Machine-learning estimates:

LaPt2Sb2 [C2/m, #12]
functional: ML-r2SCAN meta-GGA
optical reflectivity R at 633 nm: 50 %

Sr2Cu7 [R-3m, #166]
functional: ML-r2SCAN meta-GGA
optical reflectivity R at 633 nm: 66 %